Estimated by a model fitted to DFT

formula, functional, ideal work of separation [J/m2]
Pd₇Se₄(010) covered by platinum manganese (001), ML-estimated r2SCAN+rVV10, 3.21
P-6m2 WN(10-10) on P63/mmc VP(10-10), ML-estimated r2SCAN+rVV10, 0.57
niobium diboride (0001) covered by palladium(110), ML-estimated r2SCAN+rVV10, 5.27
Fddd TiGe2(001) on Imm2 Cu2SnTe3(101), ML-estimated r2SCAN+rVV10, 1.22